1. Ba₅Mg₂Zn₃Sb₁₀O₂₅ (P2, #3): ML-r²SCAN modulus of rigidity 23.5 GPa